Neural-network predictions for real and hypothetical materials (not calculations):

monoclinic C6H6NiN8O4 (100) surface [P2_1/c, no. 14], from the bulk band edges by ML-HSE06 → ionization potential 7.14 eV
monoclinic C32H24N2O2 (111) surface [C2, no. 5], from the bulk band edges by ML-HSE06 → ionization potential 5.80 eV
rhombohedral AgSn2(PO4)3 (11-23) surface [R-3c, no. 167], from the bulk band edges by ML-r2SCAN → ionization potential 7.35 eV
rhombohedral Ra6YRh(BO3)6 (10-11) surface [R-3, no. 148], from the bulk band edges by ML-HSE06 → ionization potential 5.38 eV